## amorphous Hf49Mg33Ti18 oxynitride with 31% N
ML-r2SCAN+rVV10 results
remark: a learned potential made the glass
elastic modulus (E): 147 GPa

## Hf76P24 metallic glass
ML-r²SCAN results
remark: a learned potential made the glass; the modulus is about 15% above a fully relaxed glass's
elastic modulus (E): 134 GPa